Machine-learning estimates, not calculations

Crystal & Functional & Remark & Work of separation [J/m²] \\
\hline
C2/m Hf2Te(100) on P4/nmm Ba2OTe(001) & surrogate r²SCAN+rVV10 & this method failed a lab check: work of separation & 0.61 \\
zinc indium selenide (100) on potassium tantalate (110) & surrogate r²SCAN+rVV10 & - & 0.32 \\
hafnium ditelluride (0001) on bismuth oxysulfide (021) & surrogate r²SCAN+rVV10 & this method failed a lab check: work of separation & 0.31 \\
zirconium monogermanide (110) on LuMg(100) & surrogate r²SCAN+rVV10 & - & 2.62 \\
ruthenium aluminide (110) on niobium pentoxide (110) & surrogate r²SCAN+rVV10 & this method failed a lab check: a work of adhesion's change between two substrates & 1.33 \\
zirconium monotelluride (11$\bar{2}$0) on dizirconium silicide (001) & surrogate r²SCAN+rVV10 & - & 2.24 \\
triiron aluminide (100) on MgAl$_{2}$C$_{2}$(0001) & surrogate r²SCAN+rVV10 & this method failed a lab check: work of separation & 2.71 \\
P63/mmc WB2(0001) on R3c BiAlO3(11-20) & surrogate r²SCAN+rVV10 & this method failed a lab check: work of separation & 3.67 \\
Ce(001) on Ca-ended CaTiO3(010) (orthorhombic perovskite structure) & surrogate r²SCAN+rVV10 & this method failed a lab check: a work of adhesion's change between two substrates & 1.31 \\
gold(111) on niobium carbide (001) & surrogate r²SCAN+rVV10 & this method has passed no lab check, and failed one on pairs that react & 1.7 \\
tetragonal molybdenum dioxide (100) on KErS$_{2}$(10$\bar{1}$4) & surrogate r²SCAN+rVV10 & this method failed a lab check: work of separation & 0.58 \\
C2/m BiSe2(10-1) on F-43m GaSb(100) & surrogate r²SCAN+rVV10 & - & 0.98 \\
Pnma Ir2Si(010) on Pnma CaTiO3(001) & surrogate r²SCAN+rVV10 & this method failed a lab check: work of separation & 1.61 \\
Zr$_{2}$Ni(101) on zinc cyanamide (110) & surrogate r²SCAN+rVV10 & this method failed a lab check: work of separation & 1.7 \\
Pb(111) on WC-ended W2C(110) (ζ-Fe2N structure) & surrogate r²SCAN+rVV10 & this method has passed no lab check, and failed one on pairs that react & 1.93 \\
zirconium dodecaboride (110) on nickel diantimonide (010) & surrogate r²SCAN+rVV10 & - & 2.11 \\